AgCoPaO4 in Imma, diffusion of interstitial silver, ion charge: 1, path: the easiest
functional: ML-r2SCAN+U on a learned potential's paths
Em: 0.08 eV